Machine-learning estimates, not calculations

We ran ML-r2SCAN meta-GGA on migration of the Cr interstitial in stannic oxide [P42/mnm] (rutile, doubly positive) and found that its migration barrier is 0.83 eV.

When Be migration by the interstitial mechanism in C [Fd-3m] (diamond-cubic, charge +2) is calculated with ML-predicted HSE06 hybrid DFT, the migration barrier is 1.34 eV.